Machine-learning estimates, not calculations

## cubic Ti₃AlN(100) grown on orthorhombic RuP₂(101)
surrogate r2SCAN+rVV10 results
remark: this method failed a lab check: work of separation
work of separation: 3.74 J m⁻²

## Pm-3m ScRh3(110) on P6/mmm HfB2(0001)
surrogate r2SCAN+rVV10 results
work of separation: 5.92 J m⁻²

## Co(0001) on Zr-ended SrZrO3(101) (orthorhombic perovskite structure)
surrogate r2SCAN+rVV10 results
remark: this method failed a lab check: a work of adhesion's change between two substrates
work of separation: 1.61 J m⁻²

## tetragonal SrHCl(001) grown on cubic InSb(100)
surrogate r2SCAN+rVV10 results
work of separation: 0.2 J m⁻²

## cubic LaMg(100) grown on cubic Cu₃VSe₄(100)
surrogate r2SCAN+rVV10 results
remark: this method failed a lab check: work of separation
work of separation: 2.17 J m⁻²

## cubic Cu₃TaTe₄(110) grown on orthorhombic Sr₂GeSe₄(010)
surrogate r2SCAN+rVV10 results
work of separation: 0.64 J m⁻²

## orthorhombic ScSi(111) grown on hexagonal LaZn₅(101̄0)
surrogate r2SCAN+rVV10 results
work of separation: 2.08 J m⁻²

## P63/mmc PtSb(10-10) on P63/mmc SrIn2P2(0001)
surrogate r2SCAN+rVV10 results
remark: this method failed a lab check: work of separation
work of separation: 1.47 J m⁻²

## Fm-3m Fe3Al(100) on Pnma ZrPtGe(101)
surrogate r2SCAN+rVV10 results
work of separation: 4 J m⁻²

## cubic HoMg(100) grown on cubic SiGe(110)
surrogate r2SCAN+rVV10 results
remark: this method failed a lab check: work of separation
work of separation: 3 J m⁻²

## I4/m Nb21S8(100) on Pnma IrSi(011)
surrogate r2SCAN+rVV10 results
work of separation: 3.45 J m⁻²

## cubic ScPt₃(100) grown on rhombohedral CaGa₂As₂(101̄4)
surrogate r2SCAN+rVV10 results
remark: this method failed a lab check: work of separation
work of separation: 2.1 J m⁻²

## P63/mmc CuS(0001) on Pm-3m PdCu3(111)
surrogate r2SCAN+rVV10 results
work of separation: 1.95 J m⁻²

## tetragonal InGaAs₂(100) [zincblende (110)] grown on cubic NaCl(100)
surrogate r2SCAN+rVV10 results
work of separation: 0.3 J m⁻²

## Fm-3m LuS(100) on C2/m Sc2Si2O7(110)
surrogate r2SCAN+rVV10 results
remark: this method failed a lab check: work of separation
work of separation: 1.19 J m⁻²

## cubic HfC(100) grown on orthorhombic Y₄C₅(010)
surrogate r2SCAN+rVV10 results
work of separation: 1.87 J m⁻²